Task: estimate the ML-HSE06 on a learned potential's paths result for Ge vacancy migration in ordered Ge0.75Si0.25 (space group P-4m2, no. 115) (path: the easiest).
Answer: E_m 0.40 eV

Task: estimate the ML-r2SCAN on a learned potential's paths result for O vacancy migration in CdPtO3 (space group Pnma, no. 62) (ion charge: -2, path: the easiest).
Answer: E_m 1.41 eV

Task: estimate the ML-HSE06 on a learned potential's paths result for Sc vacancy migration in scandium orthovanadate (space group Cmcm, no. 63) (ion charge: 3, path: the easiest).
Answer: E_m 1.83 eV

Task: estimate the ML-HSE06 on a learned potential's paths result for Ge migration by the vacancy mechanism in GeSbS (space group P-1) (charge: 1, path: the easiest).
Answer: E_m 0.76 eV

Q: What does ML-HSE06 on a learned potential's paths give for Ag migration by the vacancy mechanism in Al5AgGe4Te10S2 (space group Aea2) (charge: 1, path: the easiest)?
A: The E_m is 0.89 eV.

Task: estimate the ML-r2SCAN+rVV10 on a learned potential's paths result for Ga hopping between interstitial positions in ordered GaAs0.75P0.25 (space group Pbam, no. 55) (ion charge: 3, path: the easiest).
Answer: E_m 0.71 eV

Q: What does ML-HSE06 on a learned potential's paths give for P migration by the interstitial mechanism in NiPS3 (space group R-3) (charge: 2, path: the easiest)?
A: The E_m is 0.97 eV.

Q: What does ML-r2SCAN+rVV10 on a learned potential's paths give for Se vacancy migration in diphosphorus triselenide (space group R-3m, no. 166) (ion charge: -2, path: the easiest)?
A: The E_m is 0.69 eV.

Q: What does ML-r2SCAN+rVV10 on a learned potential's paths give for Te vacancy migration in Rb2Al2InSnTe7 (space group P-31m, no. 162) (ion charge: -2, path: the easiest)?
A: The E_m is 0.86 eV.

Q: What does ML-HSE06 on a learned potential's paths give for H migration by the vacancy mechanism in C12H15O2S4Sb (space group P-1) (charge: 3, path: the easiest)?
A: The E_m is 0.68 eV.

Q: What does ML-r2SCAN on a learned potential's paths give for P vacancy migration in AlP2 (space group C2/c, no. 15) (path: the easiest)?
A: The E_m is 0.98 eV.

Q: What does ML-r2SCAN on a learned potential's paths give for Sr hopping between interstitial positions in Sr3AlGe3BN8 (space group Pna21, no. 33) (ion charge: 2, path: the easiest)?
A: The E_m is 0.80 eV.

Q: What does ML-r2SCAN on a learned potential's paths give for Cd vacancy migration in C12H12CdI2N6 (space group P-1, no. 2) (ion charge: 3, path: the easiest)?
A: The E_m is 1.07 eV.

Q: What does ML-r2SCAN+rVV10 on a learned potential's paths give for Pr hopping between interstitial positions in CsPrP4O12 (space group P21, no. 4) (ion charge: 2, path: the easiest)?
A: The E_m is 2.06 eV.

Task: estimate the ML-r2SCAN on a learned potential's paths result for Te hopping between interstitial positions in V9Te8 (space group P6/mmm, no. 191) (path: the easiest).
Answer: E_m 0.50 eV

Q: What does ML-r2SCAN on a learned potential's paths give for Cu migration by the vacancy mechanism in ZrCu3 (space group Fd-3m) (path: the easiest)?
A: The E_m is 0.54 eV.